Output of a DFT surrogate for known or invented materials (not simulated directly)

| crystal | symmetry | case | theory | remark | result |
|---|---|---|---|---|---|
| SrSnO3/LaSc0.75Lu0.25O3 on PbHfO3(001) | - | - | an ML model of a dielectric-dependent hybrid+SOC | this method failed a lab check | E_c(LaSc0.75Lu0.25O3) - E_c(SrSnO3) 2.86 eV |
| tetragonal ZnHfN2 | I41/amd | Sn_Hf center | an ML model of the study of a defect (r2SCAN, against HSE06's band edges) | further charges may be stable | mid-gap defect formation energy in the most favourable chemical-potential limit 1.39 eV |
| a-Ge56Se32Te12 | - | - | ML-r2SCAN+rVV10 | a learned potential made the glass | modulus of elasticity in tension 35.7 GPa |
| amorphous 77SiO2–12TiO2–11ZnO (mol%) | - | - | ML-r2SCAN+rVV10 | a learned potential made the glass | mass density ρ_m 2.55 g/cm^3 |
| amorphous La18As19Te63 | - | - | ML-r2SCAN+D3 | a learned potential made the glass | ΔE_form -0.37 eV/atom |
| orthorhombic HgZnSeS | I212121 | - | ML-r2SCANh | - | E_f -0.61 eV/atom |
| cubic Sn (tin) | Fd-3m | Pt in dilute solid solution | ML-r2SCAN | - | E_sol relative to the pure solute element 0.07 eV |
| a-Si53B47 (1.923 g/cm3) | - | - | ML-r2SCAN+rVV10 | a learned potential made the glass | per-atom formation energy 0.40 eV/atom |